These calculated values have been blurred a little, so none is exact

zinc blende GaSb, defect pair of a Sb-site vacancy and the H interstitial
functional: approximate HSE06
remark: v_Sb–H_i(-1) can rearrange into a lower defect; v_Sb–H_i can rearrange into a lower defect
acceptor ionization energy (0/-1): 0.43 eV

rutile SnO₂ (space group P4₂/mnm), defect pair of Ga substituting for Sn and Ga substituting for Sn
functional: approximate HSE06
remark: the host may rearrange around Ga_Sn–Ga_Sn(+1)
complex binding energy (> 0 is attractive) for (Ga_{Sn}-Ga_{Sn})⁺¹ from Ga_{Sn}⁰ + Ga_{Sn}⁺¹: 0.67 eV

c-BAs, defect pair of the H interstitial and the H interstitial
functional: approximate HSE06
complex binding energy (> 0 is attractive) for Fermi level at the valence band maximum: 0.79 eV

CaF2 (space group Fm-3m), O on F's site next to interstitial F
functional: approximate HSE06
remark: O_F–F_i(+1) has rearranged away from the named sites; the host may rearrange around O_F(+1)
complex binding energy (> 0 is attractive) for (O_{F}-Fᵢ)⁺¹ from O_{F}⁺¹ + Fᵢ⁰: 1.7 eV